ML estimates for materials that may not exist (not simulated directly).

When LuInS (space group Cmcm) is calculated with ML-r²SCAN, the resistivity at 300 K is 34.0 μΩ cm. When LaMnVCO₇ (space group #1) is calculated with ML-HSE06, the estimated band gap is 3.21 eV.